MoGe3Hg5 (Fm-3m, cubic); ML-r²SCAN+rVV10; E_f 0.2 eV per atom
CaCoGe3 (Pm-3n, cubic), (211) surface plane; ML-r2SCAN; ΔE_ads(CO) at the r²SCAN level -1.9 eV